Approximate values from a learned model (not first-principles results).

Os1 Tc1 V2 (No. 225), (331) face / ML-DFT (r2SCAN) / work function Φ: 4.4 eV
B4 Hg4 Ti3 (No. 164), (10-12) face / ML-r2SCAN+rVV10 / work function Φ: 4.4 eV
As1 In4 S2 (No. 166), (12-38) face / ML-r2SCAN+rVV10 / work function Φ: 4.2 eV
Au1 Zn2 (No. 62), (112) face / ML-DFT (LDA) / work function Φ: 4.8 eV